Values estimated by a neural network for materials that may not exist:

Formula; Space group; System; Theory; Remark; Result
tetragonal MoMgCa2O6; #87; calcium-on-magnesium antisite (Ca_Mg); ML-r²SCAN with HSE06 band edges; further charges may be stable; E(+/0) - E_VBM 1.0 eV
Si0.5625Ge0.40625Sn0.03125/AlP on In0.125Al0.875As(110); -; -; ML-HSE06 + SOC; this method failed a lab check; valence band offset Ev(Si0.5625Ge0.40625Sn0.03125) − Ev(AlP) 1.1 eV
CaBPO4·2H2O; Cc; -; ML-HSE06; -; high-frequency dielectric constant ε∞ 2.5
CrBa2Al; R-3m; -; ML-r²SCAN; -; E_f 0.0 eV per atom
triclinic GaSc7B8Se8O16; #2; -; ML-r²SCAN+rVV10; -; mh 1.2 m_e
Y2TeSe2; Pnma; temperature: 300; ML-r²SCAN; -; κL (avg., isotopically pure, 300 K, r2SCAN-BTE) 1.8 W/m·K
interface of CdS0.3125Se0.6875 with MgSe0.75Te0.25, strained to GaAs0.375Sb0.625 (001); -; -; ML-HSE06 + SOC; this method failed a lab check; conduction band offset Ec(MgSe0.75Te0.25) − Ec(CdS0.3125Se0.6875) 1.3 eV
face-centered cubic Au(100)/monoclinic BiVO4(110) interface, lattice match 3; -; -; ML-r²SCAN+rVV10; this method failed a lab check; work of separation W_sep 0.6 J/m^2
non-crystalline Ge16As13Te71 (at.%); -; -; an ML model of a learned potential; -; density 5.3 g/cm^3
(010) orthorhombic MoLu3O surface; #63; -; ML-RPBE; -; RPBE adsorption energy of OH -2.3 eV
Al0.625Ga0.375As/In0.625Al0.375As on GaAs(001); -; -; ML-HSE06 + SOC; this method failed a lab check; valence band offset Ev(Al0.625Ga0.375As) − Ev(In0.625Al0.375As) -0.4 eV
LaSi2 on an InGaP2(110) substrate; -; -; ML-r²SCAN; -; interfacial energy -0.2 J/m^2
C2/m Ni3Sn4(001) on Fm-3m RbH(100); -; -; ML-r²SCAN+rVV10 with HSE06 band edges; this method failed a lab check; electron Schottky barrier 1.2 eV
crystalline Ir3Au on amorphous Al2O3; -; -; ML-r²SCAN; "a learned potential made the glass; this method failed a lab check"; metal gate effective work function 5.4 eV
monolayer ZrSe3/Cu(111); -; -; ML-r²SCAN+rVV10 with HSE06 band edges; this method failed a lab check; electron Schottky barrier 0.2 eV
monolayer PtTe2/Pt3Sn(111); -; -; ML-r²SCAN+rVV10 with HSE06 band edges; this method failed a lab check; electron Schottky barrier 0.9 eV